formula  symmetry  case  functional  remark  result
Cd9Rb2O13  Pmm2  -  ML-r2SCAN  -  ΔEf -1.01 eV/atom
Ag2Ge2Sb2Se5S  P2_1  -  ML-r2SCAN  -  estimated band gap 1.16 eV
In0.3125Al0.6875As0.9375P0.0625/In0.3125Ga0.6875As0.75P0.25 on In0.25Al0.75As(001)  -  -  ML-HSE06 + spin-orbit coupling  this method failed a lab check  valence band offset of In0.3125Al0.6875As0.9375P0.0625 with respect to In0.3125Ga0.6875As0.75P0.25 -0.31 eV
melt-quenched amorphous Te41Ge39Se20  -  -  ML-r2SCAN with HSE06's shift  a learned potential made the glass; this method failed a lab check  estimated optical band gap (Tauc) 0.60 eV
Sc4AuC2Si  P-6m2  -  ML-HSE06  -  estimated band gap 0.00 eV
Mg4TiAu5  P4/mmm  -  ML-r2SCAN  -  Drude plasma energy ħΩ_p 6.11 eV
CsHgGaSe3  C2/c  300 K  ML-r2SCAN  -  kL (no isotope scattering) 0.42 W m-1 K-1
TiAsSe  Immm  -  ML-r2SCAN  -  B0 104 GPa
MnNiGeF8  P21/c  -  ML-r2SCAN  -  high-frequency relative permittivity 2.31
melt-quenched amorphous Te64Sb21Ge15  -  -  ML-r2SCAN+D3  a learned potential made the glass  energy of formation per atom 0.02 eV/atom
Pt(001) on top of YAlO3(100) (orthorhombic perovskite structure)  -  -  ML-r2SCAN+rVV10  this method failed a lab check  work of separation (WoS) 1.57 J/m²
BaRh5Sb3  Cmcm  (100) slab  ML-r2SCAN  -  WF 3.81 eV